Properties predicted by machine learning for real and hypothetical materials (not first-principles results):

[ML-r2SCAN+rVV10] Sn₂OF₂(001) (space group C2/m), from the bulk band edges: ionization potential = 5.38 eV
[ML-r2SCAN+rVV10] orthorhombic perovskite-structured CaTiO₃(100)–Ni(111) interface (remark: this method failed a lab check): work of interfacial separation per unit area = 1.28 J m-2
[ML-r²SCAN] Y4Pd15In (space group P4/mmm): bulk modulus K = 141 GPa
[ML-r2SCAN+rVV10] SrAu (space group Pnma): shear modulus G = 19.8 GPa
[ML-r²SCAN] Cr₅Ge₃ (space group I4/mcm) (remark: without LO-TO splitting): top zone-centre optical mode = 301 cm^-1
[ML-r2SCAN with HSE06 band edges] MgBi₂O₄ (space group C2/c), Cl incorporated on the O sublattice, in the growth that favours it most (remark: further charges may be stable): formation energy (E_F = E_g/2) = 0.98 eV
[ML-HSE] InAs (space group P63mc), Zr on In's site (remark: further charges may be stable): (1+/0) thermodynamic transition level above the valence band edge = 0.45 eV
[ML-r²SCAN] beta-K2SO4-type Rb₂MoO₄(100), from the bulk band edges: ionization potential = 6.15 eV
[ML-r2SCAN and r2SCAN+rVV10] CsPS₂ (space group P2₁/c): static ε_r = 6.9
[ML-r2SCAN+rVV10] W(110) contact to 1L SnS: work of separation without relaxation = 3.77 J m-2
[ML-r²SCAN] CaCd₃Se₄(230) (space group Pmn2₁): ionization potential = 6.00 eV
[ML-r2SCAN+rVV10 with HSE06 band edges] YAsSe₃ (space group P2₁/c), Zr incorporated on the Y sublattice, in the growth that favours it most (remark: further charges may be stable): formation energy (E_F = E_g/2) = 0.89 eV
[ML-r²SCAN] Lu₂Ni₄SiP₃(103) (space group P4mm): E_ads(S) from r2SCAN = -2.11 eV
[an ML model of the study of adsorption in HSE06+D4 (starting from r2SCAN's structures)] PdAu(001) (space group P4/nmm): HSE06-D4 E_ad of H = -0.19 eV
[ML-r2SCAN with HSE06 band edges] TiB on Ge(111) (remark: this method failed a lab check): n-type Schottky barrier = 0.54 eV
[ML-r2SCAN+rVV10] non-crystalline Al₂O₃-TiO₂-La₂O₃ (45.5 mol% Al₂O₃ and 3.7 mol% La₂O₃, balance TiO₂) (remark: a learned potential made the glass): E_form = -3.29 eV atom⁻¹